Cu(Sb) alloy at 550 K by ML-r2SCAN -> free energy of segregation to grain boundaries -0.7 eV
Al(Te) alloy at 450 K by ML-r2SCAN -> free energy of segregation to grain boundaries -1.1 eV
Bi in Cu at 500 K by ML-r2SCAN -> free energy of segregation to grain boundaries -1.0 eV
Rh(Pd) alloy at 600 K by ML-r2SCAN -> free energy of segregation to grain boundaries -0.2 eV
Rh(F) alloy at 800 K by ML-r2SCAN -> free energy of segregation to grain boundaries -1.3 eV
Pt(La) alloy at 550 K by ML-r2SCAN -> free energy of segregation to grain boundaries -1.4 eV
Pd(P) alloy at 450 K by ML-r2SCAN -> free energy of segregation to grain boundaries -1.3 eV
Ru(Pd) alloy at 650 K by ML-r2SCAN -> free energy of segregation to grain boundaries -0.4 eV
Pd in Al at 750 K by ML-r2SCAN -> free energy of segregation to grain boundaries -0.4 eV
Zr in Co at 700 K by ML-r2SCAN -> free energy of segregation to grain boundaries -1.0 eV
Mn in Mo at 400 K by ML-r2SCAN -> free energy of segregation to grain boundaries -0.4 eV
Tc in hcp Co at 900 K by ML-r2SCAN -> free energy of segregation to grain boundaries -0.2 eV
Ni(Bi) alloy at 750 K by ML-r2SCAN -> free energy of segregation to grain boundaries -1.1 eV
Co(B) alloy at 600 K by ML-r2SCAN -> free energy of segregation to grain boundaries -1.5 eV
Cu(Mg) alloy at 600 K by ML-r2SCAN -> free energy of segregation to grain boundaries -0.5 eV
Mo(Fe) alloy at 800 K by ML-r2SCAN -> free energy of segregation to grain boundaries -0.6 eV
Pd(In) alloy at 600 K by ML-r2SCAN -> free energy of segregation to grain boundaries -0.1 eV
Cu(Ge) alloy at 450 K by ML-r2SCAN -> free energy of segregation to grain boundaries -0.4 eV
Ag(Zr) alloy at 400 K by ML-r2SCAN -> free energy of segregation to grain boundaries -0.2 eV
Cu(N) alloy at 450 K by ML-r2SCAN -> free energy of segregation to grain boundaries -0.7 eV
Ti(Pb) alloy at 550 K by ML-r2SCAN -> free energy of segregation to grain boundaries -0.4 eV
Cu(Rh) alloy at 500 K by ML-r2SCAN -> free energy of segregation to grain boundaries -0.1 eV
Ni(Sc) alloy at 500 K by ML-r2SCAN -> free energy of segregation to grain boundaries -1.0 eV
Ba in W at 650 K by ML-r2SCAN -> free energy of segregation to grain boundaries -3.1 eV
Pd(Os) alloy at 550 K by ML-r2SCAN -> free energy of segregation to grain boundaries -0.2 eV
Mo(Cr) alloy at 450 K by ML-r2SCAN -> free energy of segregation to grain boundaries -0.4 eV
Ag(Tl) alloy at 600 K by ML-r2SCAN -> free energy of segregation to grain boundaries -0.2 eV
Tl in Cu at 850 K by ML-r2SCAN -> free energy of segregation to grain boundaries -0.7 eV
Sr solute in hcp Co at 700 K by ML-r2SCAN -> free energy of segregation to grain boundaries -1.9 eV
La in Ti at 800 K by ML-r2SCAN -> free energy of segregation to grain boundaries -0.4 eV
Ru(Sr) alloy at 550 K by ML-r2SCAN -> free energy of segregation to grain boundaries -1.7 eV
Ir(Te) alloy at 600 K by ML-r2SCAN -> free energy of segregation to grain boundaries -1.3 eV